Formula, Space group, Case, Method, Remark, Acceptor ionization energy (0/-1) [eV]
C5H8O3S2, No. 14, N dopant on an O site, ML-HSE06, further charges may be stable, 2.1
BaCu2S4, No. 11, Cu vacancy, ML-r2SCAN with HSE06 band edges, further charges may be stable, 0.4
BaSr4Au2O8, No. 139, Li dopant on a Sr site, ML-HSE06, further charges may be stable, 0.4
CuSeO4 (copper selenate), No. 62, Cl dopant on an O site, ML-r2SCAN with HSE06 band edges, further charges may be stable, 2.3
SrP2, No. 14, C dopant on a P site, ML-DD-RSH-CAM, further charges may be stable, 1.0
CsTaB2O6, Pmn21, V on Ta's site, ML-r2SCAN with HSE06 band edges, further charges may be stable, 3.0
CaZn2Se3, No. 9, N dopant on a Se site, ML-HSE06, further charges may be stable, 0.4
LaBTeS2, No. 4, Cl dopant on a S site, ML-DD-RSH-CAM, further charges may be stable, 2.3
Dy2Ge2O7 (dysprosium pyrogermanate), No. 227, O vacancy, ML-r2SCAN with HSE06 band edges, further charges may be stable; 4f levels left out, 5.0
Al2GeO5, No. 2, Fe dopant on an Al site, ML-r2SCAN with HSE06 band edges, further charges may be stable, 4.4
YSc3O6, No. 206, Mn dopant on a Sc site, ML-HSE06, further charges may be stable, 2.5
Zn4BeS5, I-4m2, Al on Be's site, ML-r2SCAN with HSE06 band edges, further charges may be stable, 3.6
Y2Si4N7, No. 1, Y vacancy, ML-r2SCAN with HSE06 band edges, further charges may be stable, 0.6
Ca3SnTi2O9, No. 2, Ti on the Sn site, ML-DD-RSH-CAM, further charges may be stable, 4.7
K2ZnSb(SH)S3, No. 2, Te dopant on a S site, ML-HSE06, further charges may be stable, 3.1
TeO2 (tellurium dioxide), No. 61, Se dopant on an O site, ML-HSE06, further charges may be stable, 2.8